Approximate values from a learned model for known or invented materials (not calculations)

Calculations on the (0001) surface of Ba3O9Sc4 [R32] with ML-DFT (r2SCAN) yield a γ_surf of 1.29 J m⁻².
Calculations on C2KO6Pb [C2/c] with ML-hybrid DFT (HSE06) yield a predicted band gap of 0.00 eV.
Calculations on the (221) surface of EuO4Pd3 [Pm-3n] with ML-DFT-PBEsol yield a work function φ of 4.58 eV.
With ML-DFT (r2SCAN), we obtain for Ag4Ce3Ge4 [P21] a room-temperature resistivity of 131 μΩ·cm.
With ML-r2SCAN+rVV10 with HSE06 band edges, we obtain for Fddd TiGe2(111) on Fm-3m KF(100) (remark: this method failed a lab check) a Φ_Bn of 4.05 eV.
With ML-G0W0 with spin-orbit coupling, we obtain for CsSbSe2 [P-1] a predicted band gap of 2.64 eV.
Calculations on CHf2N4 [Immm] with ML-hybrid DFT (HSE06) yield a predicted band gap of 3.10 eV.
Calculations on an amorphous SiO2/HfO2 stack with an oxide layer whose cations are 50% magnesium and 50% titanium with ML-DFT (r2SCAN) (remark: a learned potential made the glass; this method failed a lab check; the HfO2 is largely crystalline) yield a threshold voltage shift ΔV_th of -0.180 V.
Calculations on beryllium bromide [P42/nmc] (temperature: 300) with ML-r2SCAN+rVV10 yield an isotropic average of the lattice thermal conductivity tensor at 300 K without isotopic disorder (phonon Boltzmann equation, r2SCAN meta-GGA) of 11.3 W/mK.
Calculations on Si5Te39S56 glass with ML-r2SCAN+rVV10 (remark: a learned potential made the glass) yield a Young's modulus of 15.4 GPa.
With ML-r2SCAN with HSE06's shift, we obtain for amorphous Hf72Fe24Sr4 oxide (remark: a learned potential made the glass; this method failed a lab check) a predicted Tauc gap of 4.40 eV.
With ML-r2SCAN+rVV10, we obtain for Ge4Se14Y5 [P-1] a G-modulus of 15.4 GPa.